Surrogate-model predictions

monoclinic gallium(III) oxide, lithium-sodium pair (LiGa–NaGa) by ML-predicted HSE06 -> association energy ((Li_Ga–Na_Ga)^1- from Li_Ga^0 + Na_Ga^1-, positive means attraction) 1.7 eV
TiO2 [I41/amd], Br migration by the interstitial mechanism, anatase, charge +3 by ML-r2SCAN -> migration barrier 1.38 eV